Properties predicted by machine learning for materials that may not exist

SrV2O6 (C2/m, #12) by ML-r²SCAN -> vibrational free energy (200 K) 59.4 meV/atom